These calculated values have been blurred a little, so none is exact

approximate HSE06 run on monoclinic hafnia, copper interstitial complexed with a carbon-on-oxygen substitution (remark: a level of C_O–Cu_i may be missing) finished: E_bind (positive if bound) for (C_{O}–Cu_{i})^× formed from C_{O}′ + Cu_{i}^• = 1.79 eV
approximate HSE06 run on hexagonal gallium(III) nitride, silicon-on-gallium substitution complexed with an iron-on-gallium substitution finished: E_bind (positive if bound) for (Fe_{Ga}–Si_{Ga})^• formed from Fe_{Ga}^× + Si_{Ga}^• = 0.01 eV
approximate HSE06 run on α-aluminum oxide, missing oxygen atom complexed with a magnesium-on-aluminum substitution finished: E_bind (positive if bound) for (Mg_{Al}–V_{O})^• formed from Mg_{Al}′ + V_{O}^•• = 1.19 eV